Machine-learning estimates, not calculations

surrogate r2SCAN+rVV10 gives Pbca HfO2(011) on R-3c Fe2O3(01-12) a work of separation of 2.04 J/m².
surrogate r2SCAN+rVV10 gives the rhombohedral strontium nitride iodide (10-11)/rhombohedral alumina (11-23) interface a work of separation of 1.01 J/m².
surrogate r2SCAN+rVV10 gives Ir(001) on BN(110) (zinc blende structure) (remark: this method failed its lab check) a work of separation of 2.48 J/m².
surrogate r2SCAN+rVV10 gives P-3m1 Sb2Te(0001) on R-3m RbSmS2(0001) (remark: this method failed a lab check: work of separation) a work of separation of 0.24 J/m².
surrogate r2SCAN+rVV10 predicts that the cubic iridium (100)/tantalum nitride (11-20) (P-6m2) interface has a work of separation of 4.78 J/m².
surrogate r2SCAN+rVV10 predicts that Pnma SnS(100) on I-42d CuAlTe2(110) has a work of separation of 0.27 J/m².
surrogate r2SCAN+rVV10 predicts that the α-MoGe2 (001)/cubic sodium chloride (110) interface (remark: this method failed a lab check: work of separation) has a work of separation of 0.54 J/m².
surrogate r2SCAN+rVV10 gives P-3m1 Ni2In3(10-10) on Cmcm Hf3AlN(021) a work of separation of 3.35 J/m².